These calculated values have been blurred a little, so none is exact

With approximate HSE06, we obtain for La substituting for Zr paired with a N_O substitution in monoclinic ZrO2 (P21/c) (remark: the host may rearrange around La_Zr–N_O(+4)) a binding energy (positive if they attract) (La_Zr(-1) + N_O(+5) → La_Zr–N_O(+4)) of 1.61 eV.

Calculations on the La_Hf-H_i complex in polar orthorhombic HfO2 with approximate HSE06 yield a binding energy of the neutral pair of 5.45 eV.

With approximate r2SCAN, we obtain for Ag interstitial [+1] in C (Fd-3m) (diamond-cubic) a migration barrier (in all three dimensions) of 4.5 eV.

Calculations on a vacant N site as a nearest neighbour of a vacancy on the Si sublattice in orthorhombic Si2N2O with approximate HSE06 (remark: v_N–v_Si(-1) can rearrange into a lower defect; v_N–v_Si can rearrange into a lower defect; v_N can rearrange into a lower defect; the host may rearrange around v_Si(-2); v_Si can rearrange into a lower defect) yield a binding energy of the -1 complex of 5.39 eV.